Estimated by a model fitted to DFT

When tetragonal CuAl2(211)/bcc Mo(110) is calculated with ML-r2SCAN+rVV10, the interfacial work of separation is 4 J/m2.
When 413 MAX phase AlTi4N3(0001)/palmierite-type Ba3V2O8(0001) is calculated with ML-r2SCAN+rVV10 (remark: this method failed a lab check: work of separation), the interfacial work of separation is 0.6 J/m2.